| compound | theory | remark | result |
|---|---|---|---|
| In0.5625Al0.4375As0.3125P0.6875/In0.625Al0.375As0.8125P0.1875 on GaSb(001) | ML-HSE06 + SOC | this method failed a lab check | valence band lineup (In0.5625Al0.4375As0.3125P0.6875 measured from In0.625Al0.375As0.8125P0.1875) -0.1 eV |
| Zn0.1875Mg0.8125S/ZnS0.375Se0.625 on In0.3125Al0.6875P(001) | ML-HSE06 + SOC | this method failed a lab check | valence band lineup (Zn0.1875Mg0.8125S measured from ZnS0.375Se0.625) -1.3 eV |
| AlSb/Hg0.375Cd0.625Se heterostructure on a (001) GaSb substrate | ML-HSE06 + SOC | this method failed a lab check | valence band lineup (AlSb measured from Hg0.375Cd0.625Se) 0.8 eV |
| CdS0.25Se0.4375Te0.3125/In0.25Al0.1875Ga0.5625As heterostructure on a (110) GaSb substrate | ML-HSE06 + SOC | this method failed a lab check | valence band lineup (CdS0.25Se0.4375Te0.3125 measured from In0.25Al0.1875Ga0.5625As) -0.6 eV |
| In0.0625Ga0.9375P0.9375Sb0.0625/Al0.1875Ga0.8125As0.9375Sb0.0625 heterostructure on a (001) GaAs substrate | ML-HSE06 + SOC | this method failed a lab check | valence band lineup (In0.0625Ga0.9375P0.9375Sb0.0625 measured from Al0.1875Ga0.8125As0.9375Sb0.0625) -0.2 eV |
| In0.125Ga0.875As/Ge heterostructure on a (110) GaAs substrate | ML-HSE06 + SOC | this method failed a lab check | valence band lineup (In0.125Ga0.875As measured from Ge) -0.5 eV |
| InAs0.9375Sb0.0625/AlAs0.125Sb0.875 heterostructure on a (001) AlP0.75Sb0.25 substrate | ML-HSE06 + SOC | this method failed a lab check | valence band lineup (InAs0.9375Sb0.0625 measured from AlAs0.125Sb0.875) -0.1 eV |
| Hg0.4375Mg0.5625S0.5Se0.5/Al0.3125Ga0.6875As0.6875P0.3125 heterostructure on a (001) InP substrate | ML-HSE06 + SOC | this method failed a lab check | valence band lineup (Hg0.4375Mg0.5625S0.5Se0.5 measured from Al0.3125Ga0.6875As0.6875P0.3125) -1.1 eV |